Estimates from a network trained on simulations for materials that may not exist.

ML-r2SCAN+rVV10 with HSE06 band edges predicts that RuAl(110) on PbWO4(101) (scheelite structure) has a Schottky barrier to the conduction band of 1.83 eV.
an ML model of a dielectric-dependent hybrid+SOC gives KTa0.5Sb0.5O3/YSc0.5Lu0.5O3 on NdScO3(001) (remark: this method failed a lab check) a conduction-band offset (YSc0.5Lu0.5O3 minus KTa0.5Sb0.5O3) of 2.38 eV.
ML-r2SCAN+rVV10 gives Ti(0001) on VB(101) (CrB structure) (remark: this method failed a lab check) a work of separation of 5.13 J/m².
ML-r2SCAN+rVV10 predicts that ordered ZnSe0.2S0.8 (P3m1, no. 156) has an elastic shear modulus of 33.8 GPa.